* junction between GaN and InxGa1−xN (x = 0.375) grown on GaN(10−10): ML-HSE06 + SOC (remark: this method failed a lab check) electron barrier from the first layer into the second -0.9 eV
* Ge/AlAs0.1875P0.8125 on GaAs(001): ML-HSE06 + SOC (remark: this method failed a lab check) electron barrier from the first layer into the second -0.4 eV